{"formula": "Y4ScAg3", "sg": "Pmmm, #47", "xc": "ML-PBEsol", "shear modulus [GPa]": 26.8}
{"formula": "MgNb3Al8", "sg": "I222", "xc": "ML-PBEsol+SOC", "resistivity ρ at 300 K [μΩ-cm]": 30.7}